Cu2GeSnN2S2 in C2, no. 5, neutral nitrogen vacancy, N-rich by ML-r²SCAN → energy of formation 1.1 eV